# Approximate values from a learned model for real and hypothetical materials (not simulated directly)

crystal, space group, method, result
AlCrS3, No. 62, ML-r2SCAN shifted to the HSE06 gap, birefringence at 589 nm 0.12
LaFeSc9, P63/mmc, ML-r²SCAN, Debye temperature 300 K
NdLuSc2O6, No. 31, ML-r²SCAN, density 6.7 g/cm³
Ca6PdSi2, No. 1, ML-r²SCAN, "ω_p,max 1.7 eV"
InRu2Ga2, No. 129, ML-r²SCAN, interband contribution to ε_2 at 0.5 eV 38
Ca2Pd4GeSb3, No. 115, ML-r²SCAN, Poisson ratio (ν) 0.41
hexagonal Zn(10-10)/tetragonal InBi(102) stack, -, ML-r2SCAN+rVV10, shortest nearest-neighbour distance across the interface 2.8 Å
P-3m1 CaI2(0001) on Pmn21 Cu3PSe4(010), -, ML-r2SCAN+rVV10 with HSE06 band edges, conduction band offset (CaI2 relative to Cu3PSe4) 1.6 eV